Calculated results with some random noise added

## polar orthorhombic HfO2, Ta replacing a Hf atom paired with an Y_Hf substitution
approximate HSE06 results
remark: some electrons of Ta_Hf–Y_Hf(-4) may be the host's own; some electrons of Ta_Hf(-3) may be the host's own
pair binding energy at total charge -4: -0.4 eV

## wurtzite GaN (P63mc), beryllium on the gallium site paired with the gallium vacancy
approximate HSE06 results
remark: Be_Ga–v_Ga(-4) may not be converged; Be_Ga–v_Ga can rearrange into a lower defect
binding energy (positive if they attract) (Be_Ga(-1) + v_Ga(-3) → Be_Ga–v_Ga(-4)): -1.51 eV

## β-Ga2O3, C_O substitutional defect directly beside Zn substituting for Ga
approximate HSE06 results
remark: the host may rearrange around C_O–Zn_Ga(+5); C_O–Zn_Ga(+5) may not be converged
ε(+5/+3) − E_V: 1.3 eV

## Si2N2O (Cmc21), nearest-neighbor pair of a vacancy on the nitrogen site and carbon substituting for nitrogen
approximate HSE06 results
remark: C_N–v_N(0) can rearrange into a lower defect; C_N–v_N can rearrange into a lower defect
CBM-referenced depth of ε(0/-1): 2.58 eV

## rutile GeO2 (P42/mnm), N substituting for O directly beside the N_O substitutional defect
approximate HSE06 results
distance of the -1/-2 level below the conduction band: 1.49 eV

## diamond cubic Si (Fd-3m), In_Si-Se_Si pair
approximate HSE06 results
pair binding energy (In_Si(-1) + Se_Si(+2) → In_Si–Se_Si(+1)): 1.35 eV

## zinc-blende CdTe (F-43m), Ga_Cd-V_Te pair
approximate HSE06 results
neutral binding energy: 0.42 eV

## hafnon, HfSiO4, complex of fluorine replacing an oxygen atom and a hydrogen interstitial
approximate HSE06 results
binding energy (Fermi level at mid-gap): -0.41 eV